Values estimated by a neural network (not simulated directly).

Nb2RhTa [P4/mmm, #123]
functional: ML-DFT (r2SCAN)
plasma energy: 5.3 eV

CaPtSn4 [P21/m]
functional: ML-DFT (r2SCAN)
plasma energy: 4.3 eV

AlAu4Zn7 [P-3m1, #164]
functional: ML-DFT (r2SCAN)
plasma energy: 7.1 eV

BaFe4Sn4Sr [C2/m, #12]
functional: ML-DFT (r2SCAN)
plasma energy: 2.1 eV

LaIrCuIn5 [Imm2]
functional: ML-DFT (r2SCAN)
plasma energy: 4.1 eV

NiPdAu2 [P4/mmm]
functional: ML-DFT (r2SCAN)
plasma energy: 5.2 eV

Sc2MoC3 [Pbam]
functional: ML-DFT (r2SCAN)
plasma energy: 3.1 eV

Al8Ba9Hf16Sr3 [R3m, #160]
functional: ML-DFT (r2SCAN)
plasma energy: 1.5 eV